Crystal  Method  Result
In0.125Ga0.875As/Hg0.3125Zn0.375Mg0.3125S0.6875Se0.3125 on GaAs(001)  ML-HSE06 + SOC  predicted band gap of In0.125Ga0.875As 1.11 eV
GaAs/AlAs0.6875P0.1875Sb0.125 on GaAs(001)  ML-HSE06 + SOC  predicted band gap of GaAs 1.30 eV
GaAsSb (Sb content 43.75%)/InGaAs (In content 18.75%) heterojunction, strained to AlAs (110)  ML-HSE06 + SOC  predicted band gap of GaAs0.5625Sb0.4375 0.74 eV
CdMgS (Cd content 93.75%)/In0.8125Al0.1875As0.9375P0.0625 heterojunction, strained to In0.125Al0.875As (110)  ML-HSE06 + SOC  predicted band gap of Cd0.9375Mg0.0625S 2.17 eV
In0.1875Ga0.8125As0.6875Sb0.3125/AlAs0.125Sb0.875 on GaSb(001)  ML-HSE06 + SOC  predicted band gap of In0.1875Ga0.8125As0.6875Sb0.3125 0.221 eV
InAs/InGaSb (In content 75%) heterojunction, strained to GaSb (001)  ML-HSE06 + SOC  predicted band gap of InAs 0.252 eV
InAlAs (In content 43.75%)/AlGaAs (Al content 87.5%) heterojunction, strained to GaAs (001)  ML-HSE06 + SOC  predicted band gap of In0.4375Al0.5625As 1.64 eV
Al0.4375Ga0.5625N/Cd0.1875Zn0.8125O on GaN(0001)  ML-HSE06 + SOC  predicted band gap of Al0.4375Ga0.5625N 3.91 eV
AlGaP (Al content 75%)/Hg0.375Zn0.125Cd0.5S0.5Se0.5 heterojunction, strained to GaAs (001)  ML-HSE06 + SOC  predicted band gap of Al0.75Ga0.25P 1.88 eV
In0.0625Al0.9375As0.375P0.625/Al0.6875Ga0.3125As0.9375P0.0625 heterojunction, strained to GaAs (001)  ML-HSE06 + SOC  predicted band gap of In0.0625Al0.9375As0.375P0.625 1.93 eV
Si0.15625Ge0.84375/Ge on Si0.875Ge0.125(001)  ML-HSE06 + SOC  predicted band gap of Si0.15625Ge0.84375 0.62 eV
Si/GaAsP (P content 12.5%) heterojunction, strained to Si0.375Ge0.625 (001)  ML-HSE06 + SOC  predicted band gap of Si 0.76 eV